These calculated values have been blurred a little, so none is exact

## cubic Y2O3 (Ia-3), silicon atom occupying an yttrium site next to a hydrogen atom at an interstitial site
approximate HSE06 results
binding energy (positive if they attract) (Si_Y(+1) + H_i(+1) → Si_Y–H_i(+2)): 0.38 eV

## silicon, B replacing a Si atom paired with interstitial Cu
approximate HSE06 results
binding energy for E_F pinned at the valence band's top: 0.13 eV

## wurtzite GaN, Cd on Ga's site next to In on Ga's site
approximate HSE06 results
binding energy (attraction positive) for Cd_Ga(+1) + In_Ga(0) → Cd_Ga–In_Ga(+1): 0.48 eV

## zinc-blende AlAs, Zn on interstitial sites with charge +2
approximate r2SCAN results
activation energy for migration (in all three dimensions): 0.86 eV

## β-Ga2O3, Ge_Ga-O_i complex
approximate HSE06 results
+1/-1 ionization level above the VBM: 3.04 eV

## tetragonal rutile SnO2, Ta at a Sn site paired with a Sn vacancy
approximate HSE06 results
remark: Ta_Sn–v_Sn(+1) can rearrange into a lower defect; the host may rearrange around Ta_Sn–v_Sn(+1); the host may rearrange around Ta_Sn–v_Sn(0); Ta_Sn–v_Sn can rearrange into a lower defect
ε(+1/0) measured down from the conduction band edge: 1.65 eV

## ferroelectric orthorhombic HfO2, nitrogen substituting for oxygen
approximate HSE06 results
remark: the host may rearrange around N_O(+5); N_O(+5) may not be converged
transition level for +5/+3 relative to the VBM: 1.19 eV

## zircon-type HfSiO4, Ti at a site normally held by Hf adjacent to Y substituting for Hf
approximate HSE06 results
binding energy (attraction positive) for Ti_Hf(-2) + Y_Hf(-1) → Ti_Hf–Y_Hf(-3): -0.78 eV